Al3C6KN6Ni (P312) by ML-r2SCAN shifted to the HSE06 gap → refractive index at 589 nm 1.85
PbGa2Br8 (C2/m) by ML-r2SCAN+rVV10 shifted to the HSE06 gap → refractive index at 589 nm 2.00
O6SnY2Zn (R-3) by ML-r2SCAN shifted to the HSE06 gap → refractive index at 589 nm 1.99
H11N3O8S11Zn (P-1) by ML-r2SCAN+rVV10 shifted to the HSE06 gap → refractive index at 589 nm 1.91
Fr2MoS4 (Pnma) by ML-r2SCAN+rVV10 shifted to the HSE06 gap → refractive index at 589 nm 2.52
CdCs3F9Mg2 (P-3m1) by ML-r2SCAN shifted to the HSE06 gap → refractive index at 589 nm 1.53
MgAlF5 (P212121) by ML-r2SCAN shifted to the HSE06 gap → refractive index at 589 nm 1.38
F10Rb4Se (C2/m) by ML-r2SCAN shifted to the HSE06 gap → refractive index at 589 nm 1.51